Surrogate-model predictions

1. 4H-SiC, one Cr atom in an interstitial position immediately neighbouring the N-on-C substitution: ML-predicted HSE06 neutral complex dissociation energy 1.27 eV
2. bulk hexagonal BN, nearest-neighbor pair of zirconium in place of one boron atom and aluminum at a boron site: estimated HSE06 (remark: shallow levels aren't counted) 0/-1 ionization level above the VBM 4.14 eV
3. monoclinic ZrO2 in P21/c, substitutional Cu on the Zr sublattice next to an O vacancy: ML-estimated HSE06 (remark: shallow levels aren't counted) 0/-1 charge-state transition energy above the VBM 2.52 eV
4. monoclinic HfO2 in P21/c, Si on Hf's site next to interstitial Li: ML-HSE06 binding energy (attraction positive) for Si_Hf(0) + Li_i(+1) → Si_Hf–Li_i(+1) 0.9 eV
5. beta-Si3N4 in P63/m, first-neighbour pair formed by Si at a site normally held by N and the Na interstitial: ML-estimated HSE06 energy lowering upon pairing, Si_N(-1) + Na_i(+1) → Si_N–Na_i(0) 1.01 eV
6. rock-salt MgO, mobile interstitial Sn carrying total charge 0: ML-HSE06 migration barrier 0.6 eV
7. wurtzite GaN, first-neighbour pair formed by one Li atom in an interstitial position and a single O interstitial: ML-estimated HSE06 equilibrium binding energy at the valence band's top 0.17 eV
8. θ-Al2O3, single Cu atom replacing Al and one Zr atom in place of a host Al atom side by side: ML-estimated HSE06 (remark: shallow levels aren't counted) position of the +1/0 level above the VBM 1.05 eV
9. CuAu-I ordered InGaAs2 in P-4m2, Fe_In substitution next to Mo in place of one Ga atom, an ordered alloy: ML-predicted HSE06 binding energy (positive if they attract) (between neutral defects) 0.42 eV
10. beta-Ga2O3 in C2/m, tungsten atom occupying a gallium site next to a lithium atom at an interstitial site: ML-estimated HSE06 binding energy of the complex formed via W_Ga(+2) + Li_i(+1) → W_Ga–Li_i(+3) -0.7 eV
11. w-AlN, V_N-C_i pair: ML-HSE06 (remark: shallow levels aren't counted) position of the 0/-1 level above the VBM 3.31 eV
12. Y2O3 in Ia-3, N interstitial, q = +1, bixbyite: ML-predicted r2SCAN rate-limiting migration barrier 1.63 eV
13. zinc-blende SiGe, single O interstitial with interstitial F as its nearest neighbour, an ordered alloy: ML-predicted HSE06 complex binding energy with E_F at the valence band's top 0.53 eV
14. C in Fd-3m, Ni_C substitution paired with interstitial sodium: ML-HSE06 binding energy (positive if they attract) (between neutral defects) 4.66 eV
15. silicon, F on Si's site next to Se on Si's site: estimated HSE06 (remark: shallow levels aren't counted) 0/-1 level, VBM-referenced 1.12 eV
16. bixbyite Sc2O3, Ca on Sc's site next to a vacancy of Sc: surrogate HSE06 (remark: shallow levels aren't counted) ε(0/-1) − E_V 1.51 eV
17. hexagonal La2O3 in P-3m1, complex of Ga replacing a La atom and a Si_O substitution: ML-predicted HSE06 binding energy (positive if they attract) (Ga_La(0) + Si_O(-1) → Ga_La–Si_O(-1)) 1.64 eV
18. zinc-blende InP, As atom occupying an In site paired with C in place of one P atom: surrogate HSE06 binding energy (positive if they attract) (Fermi level at mid-gap) 0.88 eV
19. zircon (ZrSiO4), complex of Al on the Si site and a Cl atom occupying an O site: ML-predicted HSE06 (remark: shallow levels aren't counted) transition level above valence band (+1/0) 0.62 eV
20. germanium, nearest-neighbour pair of one Zn atom in place of a host Ge atom and N on the Ge sublattice: ML-estimated HSE06 complex binding energy with E_F at mid-gap 1.34 eV
21. Si2N2O in Cmc21, Te migration by the vacancy mechanism, orthorhombic, on N's site, paired with a vacancy of N, charge -2: ML-estimated r2SCAN migration barrier 4.71 eV
22. SnO2, +2 state of Ba interstitial, rutile: ML-HSE06 hopping barrier for long-range diffusion 1.5 eV
23. alpha-quartz SiO2 in P3221, nearest-neighbor pair of an O atom at an interstitial site and interstitial F: surrogate HSE06 neutral complex dissociation energy 1.91 eV
24. zinc-blende CdTe, interstitial Mo [+4]: surrogate HSE06 migration enthalpy 1.26 eV